1. ScBaNaSi2O7 (P2_1/m, monoclinic), V_{O}^0, O-rich growth conditions: ML-HSE06 hybrid DFT formation energy E_f 5.77 eV
2. RhTe2/monolayer PtSe2 junction: ML-r²SCAN+rVV10 with HSE06 band edges (remark: this method failed a lab check) Schottky barrier to the conduction band 0.83 eV
3. Bi2Zr6Hf(20-21) (P-62m, hexagonal): ML-r2SCAN meta-GGA surface energy per unit area 1.43 J m⁻²
4. Cmcm YSi(001) on Cmc21 Si2N2O(110): ML-r²SCAN+rVV10 (remark: this method failed a lab check) work of separation (WoS) 2.00 J m⁻²
5. Cs4Si4Sn3Hg2 (Cc, monoclinic): ML-r²SCAN+rVV10 shear elastic modulus 10.0 GPa
6. Fe7Mo2Ta4 (R-3m, rhombohedral): ML-r2SCAN meta-GGA free-carrier plasma frequency 2.18 eV
7. CsWO2F3 (Imma): ML-HSE06 hybrid DFT high-frequency dielectric constant ε_∞ 2.45
8. β-Al0.75In0.25GaO3/β-Al0.5In0.5GaO3 on β-Ga2O3(−201): an ML model of a dielectric-dependent hybrid+SOC (remark: this method failed a lab check) band offset CBM(β-Al0.5In0.5GaO3) − CBM(β-Al0.75In0.25GaO3) -0.42 eV